Surrogate-model predictions

ML-r2SCAN+rVV10 gives orthorhombic chromium monoboride (010) on a cubic indium phosphide (110) substrate (remark: this method failed a lab check: work of separation) a work of interfacial separation of 2.8 J/m².
ML-r2SCAN+rVV10 predicts that C49 zirconium disilicide (021) on a cubic TmAu(100) substrate has a work of interfacial separation of 3 J/m².
ML-r2SCAN+rVV10 predicts that P21/c HfO2(10-1) on P21/m TiS3(001) has a work of interfacial separation of 0.5 J/m².
ML-r2SCAN+rVV10 predicts that tetragonal niobium tetratelluride (100) on a NaCl-type ThGe(100) substrate has a work of interfacial separation of 1 J/m².
ML-r2SCAN+rVV10 gives Fm-3m CsF(100) on Fm-3m KCl(100) a work of interfacial separation of 0.4 J/m².
ML-r2SCAN+rVV10 gives rhombohedral bismuth selenide (0001) on a trigonal Ag2BaS2(0001) substrate a work of interfacial separation of 0.6 J/m².
ML-r2SCAN+rVV10 gives cubic TiW(100) [bcc (100)] on a cubic rubidium hexachlorotellurate (100) substrate (remark: this method failed a lab check: work of separation) a work of interfacial separation of 0.6 J/m².
ML-r2SCAN+rVV10 gives trigonal barium antimonate (10-12) on a cubic rubidium iodide (100) substrate a work of interfacial separation of 0.5 J/m².
ML-r2SCAN+rVV10 gives fluorite thorium dioxide (110) on a tetragonal strontium molybdate (001) substrate a work of interfacial separation of 1 J/m².
ML-r2SCAN+rVV10 gives the niobium(110)–CuAl2-type dinickel boride (101) interface (remark: this method has passed no lab check, and failed one on pairs that react) a work of separation (WoS) of 4.6 J/m².
ML-r2SCAN+rVV10 predicts that D88 pentatitanium trisilicide (0001) on a cubic TbHg(100) substrate has a work of interfacial separation of 3 J/m².
ML-r2SCAN+rVV10 predicts that the cobalt aluminide (110)–calcium hexaboride-type lanthanum hexaboride (111) interface (remark: this method has passed no lab check, and failed one on pairs that react) has a work of separation (WoS) of 2.2 J/m².
ML-r2SCAN+rVV10 predicts that R-3m PtTe(0001) on P63/mmc InSe(0001) (remark: this method failed a lab check: work of separation) has a work of interfacial separation of 0.4 J/m².
ML-r2SCAN+rVV10 gives α-Ta(100) on a rhombohedral copper gallium oxide (01-12) substrate (remark: this method failed a lab check: work of separation) a work of interfacial separation of 2.4 J/m².
ML-r2SCAN+rVV10 gives P63/mmc PtSn(10-11) on P42/m PdS(001) (remark: this method failed a lab check: work of separation) a work of interfacial separation of 2 J/m².
ML-r2SCAN+rVV10 gives WC-type molybdenum phosphide (10-10) on a L12 ThRh3(110) substrate a work of interfacial separation of 4.2 J/m².